ML-r²SCAN+rVV10 gives a film of WC(11-20) on hexagonal Pt2Si(11-21) (remark: this method failed a lab check) a W_sep of 3.96 J m⁻².
ML-r²SCAN+rVV10 predicts that a film of Sr2Sn(001) on V(100) (remark: this method failed a lab check) has a W_sep of 1.68 J m⁻².
ML-r²SCAN+rVV10 predicts that a film of Hf3AlN(021) on t-HfO2(001) (remark: this method failed a lab check) has a W_sep of 2.38 J m⁻².
ML-r²SCAN+rVV10 gives a film of PtO2(110) on ZrCl2(0001) (remark: this method failed a lab check) a W_sep of 0.59 J m⁻².
ML-r²SCAN+rVV10 predicts that a film of SrNbO3(010) on Ag2SO4(001), coincidence cell 2 (remark: this method failed a lab check) has a W_sep of 1.74 J m⁻².
ML-r²SCAN+rVV10 predicts that a film of MoSi2(001) on SrCaSn(001), coincidence cell 2 (remark: this method failed a lab check) has a W_sep of 1.60 J m⁻².
ML-r²SCAN+rVV10 gives a film of Ag(100) on Cr(110) (remark: this method failed a lab check) a W_sep of 2.85 J m⁻².
ML-r²SCAN+rVV10 gives P6/mmm SrAg5(10-10) on Fm-3m BaO(100) (remark: this method failed a lab check) a W_sep of 0.76 J m⁻².
ML-r²SCAN+rVV10 gives a film of ZrOS(110) on SnS2(0001) (remark: this method failed a lab check) a W_sep of 0.28 J m⁻².
ML-r²SCAN+rVV10 predicts that P4/nmm ZrSiS(001) on P63/mmc PtSn(10-11) (remark: this method failed a lab check) has a W_sep of 1.18 J m⁻².
ML-r²SCAN+rVV10 predicts that a film of hexagonal MoS2(0001) on SrN2O6(100) (remark: this method failed a lab check) has a W_sep of 0.17 J m⁻².
ML-r²SCAN+rVV10 gives a film of SmRh(110) on Si(100), coincidence cell 3 (remark: this method failed a lab check) a W_sep of 2.80 J m⁻².